ML-DFT-r2SCAN gives ZrNi2Si2 on top of AlGaN2(000-1) an interfacial energy γ of 0.47 J/m^2. ML-DFT-r2SCAN predicts that triclinic Na2Sc2SnGe3O12 [#1] has a bulk modulus B0 of 97 GPa. ML-r2SCAN+rVV10 with HSE06 band edges predicts that P63/mmc Ta2AlC(0001) on Fm-3m BaF2(111), fit 2 (remark: this method failed a lab check) has an n-SBH of 2.16 eV. ML-r2SCAN+rVV10 predicts that non-crystalline SnO2-ZrO2-Al2O3-In2O3 (18.7 mol% ZrO2, 9.4 mol% Al2O3 and 7.6 mol% In2O3, balance SnO2) (remark: a learned potential made the glass) has a per-atom formation energy of -2.27 eV per atom. ML-DFT-r2SCAN predicts that triclinic Tl2Ag2MgZn3As4Se12(010) surface [#1] has a surface energy γ of 0.30 J/m^2. ML-r2SCAN on a learned potential's paths predicts that yttrium vacancy hopping in orthorhombic Y3SbO7 [#63] (ion charge: 3, path: the easiest) has a migration barrier of 2.56 eV. ML-DFT-HSE06 gives triclinic Bi24TaFe7Te48 [#1] an estimated E_gap of 0.66 eV. ML-r2SCAN and r2SCAN+rVV10 gives trigonal CaSbAsO6 [#149] an electronic part of the relative permittivity (εel) of 3.36. ML-DFT-r2SCAN predicts that the (103) surface of Si2Pt3 [Immm] has a WF of 4.99 eV. ML-r2SCAN with HSE06 band edges gives a lanthanum-on-zinc antisite defect in tetragonal LaZnAsO [#129] (remark: further charges may be stable) an ε(+/0) − Ev of 1.26 eV. ML-r2SCAN+rVV10 gives BaSn3O6 [P21/m] (remark: without LO-TO splitting) an ω_max(Γ) of 662 1/cm. ML-r2SCAN+rVV10 gives orthorhombic Ba2CaTa2Ti3O14 [#20] (remark: without LO-TO splitting) an ω_max(Γ) of 906 1/cm.